Estimates for ideal, clean interfaces

Pm-3m HfRu(111) on Pm-3m ErMg(110) by ML-estimated r2SCAN+rVV10 → work per unit area to separate the interface into two free surfaces 3.53 J m-2
P-6m2 NbN(10-10) on P42/mnm MgSb2O6(100) by ML-estimated r2SCAN+rVV10 (remark: this method failed a lab check: work of separation) → work per unit area to separate the interface into two free surfaces 1.36 J m-2
tetragonal Ta2Ni(101) covered by rhombohedral Ni3S2(21-31) by ML-estimated r2SCAN+rVV10 → work per unit area to separate the interface into two free surfaces 3.65 J m-2
Cmcm BaPd(010) on I-42d CuInTe2(001) by ML-estimated r2SCAN+rVV10 (remark: this method failed a lab check: work of separation) → work per unit area to separate the interface into two free surfaces 1.83 J m-2
B1 CdO(100) covered by CsCl-type YbPd(110) by ML-estimated r2SCAN+rVV10 (remark: this method failed a lab check: work of separation) → work per unit area to separate the interface into two free surfaces 1.96 J m-2
P-62m Pd2Ge(11-21) on I4/mmm In(101) by ML-estimated r2SCAN+rVV10 → work per unit area to separate the interface into two free surfaces 1.84 J m-2
cubic ZnGa2O4(110) covered by cubic Li2S(110) by ML-estimated r2SCAN+rVV10 → work per unit area to separate the interface into two free surfaces 1.28 J m-2
R-3c GaF3(10-14) on I4/mmm Sr4As2O(001) by ML-estimated r2SCAN+rVV10 → work per unit area to separate the interface into two free surfaces 1.26 J m-2
cubic InAs(110) covered by rhombohedral B(10-11) by ML-estimated r2SCAN+rVV10 → work per unit area to separate the interface into two free surfaces 1.76 J m-2
Pnma LaFeO3(110) on C2/c Ta2O5(100) by ML-estimated r2SCAN+rVV10 → work per unit area to separate the interface into two free surfaces 1.87 J m-2
Fm-3m CdO(100) on P2/c ZnWO4(010) by ML-estimated r2SCAN+rVV10 → work per unit area to separate the interface into two free surfaces 1.05 J m-2
hexagonal TaSi2(10-10) covered by full-Heusler Co2FeAl(110) by ML-estimated r2SCAN+rVV10 → work per unit area to separate the interface into two free surfaces 3.67 J m-2
GdFeO3-type SrRuO3(010) covered by full-Heusler Co2FeAl(100) by ML-estimated r2SCAN+rVV10 → work per unit area to separate the interface into two free surfaces 4.36 J m-2
tetragonal Mn2Au(001) covered by monoclinic Ta2Se3(10-1) by ML-estimated r2SCAN+rVV10 → work per unit area to separate the interface into two free surfaces 1.57 J m-2
monoclinic Ga4GeO8(001) covered by tetragonal V8N(110) by ML-estimated r2SCAN+rVV10 (remark: this method failed a lab check: work of separation) → work per unit area to separate the interface into two free surfaces 3.57 J m-2
orthorhombic LaRh(010) covered by hexagonal Re(0001) by ML-estimated r2SCAN+rVV10 → work per unit area to separate the interface into two free surfaces 2.74 J m-2
monoclinic Y2GeO5(110) covered by cubic Ir(111) by ML-estimated r2SCAN+rVV10 (remark: this method failed a lab check: work of separation) → work per unit area to separate the interface into two free surfaces 1.68 J m-2
rhombohedral KYS2(10-14) covered by tetragonal BaTiO3(110) by ML-estimated r2SCAN+rVV10 → work per unit area to separate the interface into two free surfaces 1.02 J m-2
cubic NaBr(110) covered by orthorhombic Cu2GeTe3(010) by ML-estimated r2SCAN+rVV10 (remark: this method failed a lab check: work of separation) → work per unit area to separate the interface into two free surfaces 0.51 J m-2
rutile-type RuO2(110) covered by cubic ScPd3(100) by ML-estimated r2SCAN+rVV10 → work per unit area to separate the interface into two free surfaces 3.49 J m-2
Rh(111) on VSi-ended V3Si(001) (A15 type) by ML-estimated r2SCAN+rVV10 (remark: this method has passed no lab check, and failed one on pairs that react) → reversible work per unit area to separate the interface into two free surfaces 5.79 J m-2
orthorhombic Sb2Se3(101) covered by cubic SiGe(110) by ML-estimated r2SCAN+rVV10 → work per unit area to separate the interface into two free surfaces 0.86 J m-2
P42/mnm IrO2(100) on Pm-3m CsBr(110) by ML-estimated r2SCAN+rVV10 (remark: this method failed a lab check: work of separation) → work per unit area to separate the interface into two free surfaces 0.82 J m-2
Pm-3m NbIr3(110) on Pm-3m KMgH3(100) by ML-estimated r2SCAN+rVV10 (remark: this method failed a lab check: work of separation) → work per unit area to separate the interface into two free surfaces 1.12 J m-2